Compound  Space group  Case  Functional  Remark  Result
magnesium zinc oxide Mg$_5$ZnO$_6$  C2/m  N$_{O}$, defect formation energy minimized over growth conditions  ML-r2SCAN with HSE06 band edges  further charges may be stable  formation energy with Fermi level in mid gap 2.9 eV
Si (111) covered by Zr$_5$Pb$_3$, with interfacial P  -  -  ML-DFT-r2SCAN  -  interface energy -0.3 J/m²
PbTi$_3$O$_7$ (001) covered by MgAl$_2$O$_4$ (111)  -  -  ML-r2SCAN+rVV10 with HSE06 band edges  -  valence offset (film less substrate) -0.8 eV
InAs (110) covered by Ga  -  -  ML-DFT-r2SCAN  -  interface energy 0.5 J/m²
calcium nickel nitride CaNiN$_2$  C2/m  (1 0 $\bar{1}$) facet  ML-DFT-r2SCAN  -  work function 3.1 eV
cesium potassium yttrium arsenide Cs$_2$KYAs$_2$  Ibam  N$_{As}$  ML-r2SCAN with HSE06 band edges  further charges may be stable  transition level above valence band (0/-1) 1.8 eV
amorphous Al–Ge–Te–S (21 at.% Al, 12 at.% Ge, 6 at.% Te and 61 at.% S)  -  -  ML-r2SCAN+rVV10  a learned potential made the glass  density 2.8 g/cm³
ScAsSe$_3$  R3m  -  ML-DFT-HSE06  -  energy of formation -1.0 eV/atom
yttrium zinc indium telluride Y$_5$Zn$_2$In$_2$Te$_3$  C2  -  ML-r2SCAN+rVV10  -  predicted band gap 0.0 eV
tin bromide SnBr$_2$  Ibam  temperature: 300  ML-r2SCAN+rVV10  -  mean lattice thermal conductivity with one isotope of each element at 300 K by the Boltzmann equation in r2SCAN 0.5 W/(m K)
Fe2CoTeS2  Pmmn  (021) surface  ML-DFT-r2SCAN  -  ionization energy 5.2 eV
Bi$_2$Li$_5$Na$_5$RbKAs$_2$  P2$_1$  -  ML-DFT-HSE06  -  predicted band gap 1.0 eV
intermetallic V$_4$AlW$_4$  I4/mmm  (3 1 0) facet  ML-DFT-r2SCAN  -  work function 4.2 eV
Ca3IrZn3  C2/m  neutral Ir vacancy, Ir-rich  ML-DFT-r2SCAN  -  defect formation energy 1.6 eV
Na (100)/CaNb$_2$O$_6$ (100) interface  -  -  ML-r2SCAN+rVV10  this method failed a lab check  work of separation 1.1 J/m²
intermetallic Rh$_2$Be$_{17}$  P31m  -  ML-DFT-r2SCAN  -  energy of formation -0.2 eV/atom
titanium germanide Ti$_3$Ge  I4/mmm  -  ML-DFT-r2SCAN  -  plasma frequency 3.1 eV
CuSi on an amorphous Al$_2$O$_3$ substrate  -  -  ML-DFT-r2SCAN  a learned potential made the glass  unrelaxed work of separation 1.2 J/m²
F-43m ScAuSn(110) on F-43m ZnTe(110)  -  -  ML-r2SCAN+rVV10 with HSE06 band edges  -  valence offset (film less substrate) 1.5 eV
intermetallic Mg$_3$Cu$_2$Al  P4/mmm  Al and Cu on each other's sites, charge: 0  ML-DFT-r2SCAN  -  energy to exchange two nearby atoms 0.1 eV
TaRh3 on diamond(001)  -  -  ML-r2SCAN with HSE06 band edges  this method failed a lab check  electron barrier 4.3 eV
amorphous Nd$_{0.7}$Dy$_{0.3}$O$_{1.5}$/Ge heterojunction  -  -  ML-r2SCAN with hybrid band edges  a learned potential made the glass; this method failed a lab check; 4f levels left out  electron barrier 2.5 eV
rubidium vanadium thallium sulfide RbVTl$_2$S$_7$  C2  -  ML-r2SCAN and HSE06  -  static permittivity 13
B2 KF  -  -  ML-DFT-r2SCAN  -  hole mass 3.2 m_e